Estimates from a network trained on simulations for known or invented materials (not simulated directly).

triclinic MnNiNbO5 in P-1 / ML-r²SCAN+U / formation energy -2.2 eV atom⁻¹
tetragonal W10Hg3Si16 in I4/mmm / ML-r²SCAN+rVV10 / formation energy -0.2 eV atom⁻¹